crystal, method, remark, mass density (ρ) [g/cc]
amorphous Ga96In4 oxide, ML-r2SCAN+rVV10, a learned potential made the glass, 5.33
amorphous Co46B33Fe21, ML-r2SCAN meta-GGA, a learned potential made the glass, 7.69